Calculated results with some random noise added

approximate HSE06 gives interstitial B atoms with charge +3 in ZrSiO4 (I41/amd) (zircon-type) a kinetic barrier to long-range diffusion (along [0 0 1]) of 0.24 eV. approximate r2SCAN predicts that Ar atom at an interstitial site in the 0 charge state in InP (zinc-blende) has an activation energy for migration (in all three dimensions) of 1.34 eV. approximate r2SCAN predicts that interstitial Au diffusion in SiC (F-43m) (3C, charge +1) has a migration barrier (in all three dimensions) of 1.35 eV. approximate r2SCAN gives Sc on the La site paired with a La vacancy [-3] in hexagonal La2O3 a migration enthalpy (within the (0 0 1) plane) of 1.73 eV.